Q: What does ML-r2SCAN with HSE06 band edges give for O on P's site in CdP2 [P43212] (remark: further charges may be stable)?
A: The transition level above valence band (0/-1) is 1.19 eV.

Q: What does ML-r2SCAN+rVV10 with HSE06 band edges give for a rhombohedral LiPb (112̄0) contact on hexagonal CaIn₂P₂ (0001) (remark: this method failed a lab check)?
A: The electron barrier is 1.12 eV.

Task: estimate the ML-HSE result for P on Si's site in CaMg3SiN4 [I41/a] (remark: further charges may be stable).
Answer: transition level above valence band (+1/0) 3.53 eV

Q: What does ML-r²SCAN give for LaY2C6 [C2/m]?
A: The plasma frequency is 5.33 eV.

Task: estimate the ML-r²SCAN result for tetragonal Ni₂CuSbS₄ [I4̄2m, tetragonal] (remark: without LO-TO splitting).
Answer: top optical phonon 331 cm⁻¹

Task: estimate the ML-r²SCAN result for monoclinic Y₂Sc₄Si₆O₂₁ [C2, monoclinic].
Answer: shear modulus 71 GPa

Task: estimate the ML-r2SCAN+rVV10 result for (SnO₂)₀.₆₉₄(Ga₂O₃)₀.₁₁₆(ZnO)₀.₁₅(In₂O₃)₀.₀₄ glass (remark: a learned potential made the glass).
Answer: density 6.33 g/cm³

Q: What does ML-r²SCAN give for the TaRh₃/Ge (110) contact?
A: The interface energy is 0.45 J/m².